Estimates, from a fitted model

For each compound: ML-estimated forbidden gap [eV]; ML-estimated static dielectric constant; ML-estimated hardness [gigapascals]; ML-estimated modulus of compression [GPa]
Cd5NiO6 (cadmium nickel oxide): 2.1, 16.1, 5.0, 151
Bi2Se1.13O1.87: 0.9, 188, 1.6, 77
TlBi0.07B0.93Te2 [R-3m]: 0.9, 22.4, 1.1, 23.9
AgTl3TeSe3: 0.70, 34.0, 0.76, 27.3
Mn4Sb2Se3: 1.2, 18.4, 1.9, 41.7
Bi2Ag2Ga2S3Cl8: 2.3, 13.7, 1.0, 25.0
SrGa2Sn0.92Si0.08Se6: 2.1, 13.7, 3.4, 35.4
Ge0.84Sn0.16O2 [P42/mnm]: 4.4, 14.5, 17, 239
GaAs0.55P0.45 [P63mc]: 1.9, 12.1, 7.1, 81
Cd0.99Mg0.01Te (cadmium magnesium telluride): 1.5, 10.3, 0.64, 41.3
Cs2Sn0.88Te0.12Br6: 2.6, 7.1, 0.74, 11.1
Cs2As0.3P0.7H5O6 [P21/c]: 5.6, 6.3, 1.1, 20.3
MnFe2ZnN4 (manganese iron zinc nitride): 0.72, 18.2, 6.5, 152
Sr3Se3O8F: 4.5, 9.2, 2.9, 54
K1.66Rb0.34Nd2Ti3O10: 3.4, 58, 7.0, 119
BaCd1.96Hg0.04Se3 (barium cadmium mercury selenide) [Imm2]: 2.2, 12.6, 1.3, 42.3